Neural-network predictions for possibly hypothetical materials

With ML-r2SCAN+U, we obtain for Ni3(PO4)2 (R-3m) (at 300 K) a lattice thermal conductivity (kL) of 11.3 W/(m K). Calculations on InScS3 (R3m, rhombohedral) (T = 300 K) with ML-r2SCAN+rVV10 yield a lattice thermal conductivity (kL) of 10.9 W/(m K). With ML-DFT-r2SCAN, we obtain for NbEuNaRbO5 (P4/nmm, tetragonal) (T = 300 K) a lattice thermal conductivity (kL) of 3.02 W/(m K). With ML-DFT-r2SCAN, we obtain for Ti3MoP6O24 (R3, rhombohedral) (T = 300 K) a lattice thermal conductivity (kL) of 1.32 W/(m K). With ML-r2SCAN+rVV10, we obtain for Ba4GeP4 (P-43n, cubic) (T = 300 K) a lattice thermal conductivity (kL) of 2.20 W/(m K). With ML-DFT-r2SCAN, we obtain for Fe3MgAlS7 (P63) (at 300 K) a lattice thermal conductivity (kL) of 3.42 W/(m K). Calculations on Mn2Sr2O4Se (Pnma, orthorhombic) (T = 300 K) with ML-DFT-r2SCAN yield a lattice thermal conductivity (kL) of 3.44 W/(m K). Calculations on AgBiPb2Te2S3 (Pmmn, orthorhombic) (T = 300 K) with ML-r2SCAN+rVV10 yield a lattice thermal conductivity (kL) of 0.65 W/(m K). With ML-DFT-r2SCAN, we obtain for Ca3Rb2S4 (Ibam, orthorhombic) (T = 300 K) a lattice thermal conductivity (kL) of 1.46 W/(m K). Calculations on Cr2CoO4 (I41/amd, tetragonal) (T = 300 K) with ML-r2SCAN+U yield a lattice thermal conductivity (kL) of 40 W/(m K). With ML-r2SCAN+rVV10, we obtain for Sn6Ca3Sr3P8 (P-1, triclinic) (T = 300 K) a lattice thermal conductivity (kL) of 1.59 W/(m K). Calculations on MnKP (Pnnm, orthorhombic) (T = 300 K) with ML-DFT-r2SCAN yield a lattice thermal conductivity (kL) of 5.1 W/(m K). With ML-r2SCAN+rVV10, we obtain for RbFrI2 (P-1, triclinic) (T = 300 K) a lattice thermal conductivity (kL) of 0.48 W/(m K). With ML-DFT-r2SCAN, we obtain for Ga4In3AlP8 (P21/c, monoclinic) (T = 300 K) a lattice thermal conductivity (kL) of 24.7 W/(m K). With ML-DFT-r2SCAN, we obtain for Ra3Sc2AmO9 (P-3m1) (at 300 K) a lattice thermal conductivity (kL) of 3.9 W/(m K). With ML-r2SCAN+rVV10, we obtain for Ca3As4 (Fdd2, orthorhombic) (T = 300 K) a lattice thermal conductivity (kL) of 2.19 W/(m K). With ML-r2SCAN+rVV10, we obtain for GaHgPSe (R3m, rhombohedral) (T = 300 K) a lattice thermal conductivity (kL) of 2.32 W/(m K). With ML-DFT-r2SCAN, we obtain for BiYSe3 (Pnma, orthorhombic) (T = 300 K) a lattice thermal conductivity (kL) of 1.32 W/(m K). With ML-r2SCAN+rVV10, we obtain for Y2CeCs2S6 (C2/m, monoclinic) (T = 300 K) a lattice thermal conductivity (kL) of 2.20 W/(m K). With ML-r2SCAN+U, we obtain for SrMgZn(PO4)2 (Cm) (at 300 K) a lattice thermal conductivity (kL) of 1.73 W/(m K). Calculations on GaFeCaO4 (P4122, tetragonal) (T = 300 K) with ML-r2SCAN+U yield a lattice thermal conductivity (kL) of 8.5 W/(m K). Calculations on HfCr3Hg2S8 (Pmna, orthorhombic) (T = 300 K) with ML-DFT-r2SCAN yield a lattice thermal conductivity (kL) of 2.83 W/(m K). Calculations on TlKSiTe2S (C2/m, monoclinic) (T = 300 K) with ML-r2SCAN+rVV10 yield a lattice thermal conductivity (kL) of 0.42 W/(m K). Calculations on PdMn6Br10 (P-1, triclinic) (T = 300 K) with ML-r2SCAN+rVV10 yield a lattice thermal conductivity (kL) of 1.09 W/(m K).